A fitted model's guesses:

| Crystal | Functional | Remark | Hole barrier from the first layer into the second [eV] |
|---|---|---|---|
| InAs0.875Sb0.125/Zn0.5625Cd0.4375Te (substrate: Al0.875Ga0.125Sb(110)) | ML-HSE06 with spin–orbit coupling | this method failed a lab check | 0.18 |